At the ML-r²SCAN level, MnCoGa [I4mm] shows a shear elastic modulus of 75 GPa.

According to ML-r²SCAN, Rh<sub>3</sub>Al<sub>7</sub> [C2/m] has a shear elastic modulus of 67 GPa.

According to ML-r²SCAN, Sc3Ti3N5 [P21/m] has a shear elastic modulus of 142 GPa.

According to ML-r²SCAN, TaAuAl [Amm2] has a shear elastic modulus of 90 GPa.